1. CaCdPt₃O₈ (R3̄m, rhombohedral): ML-DFT (r2SCAN) highest phonon frequency ω_max 639 1/cm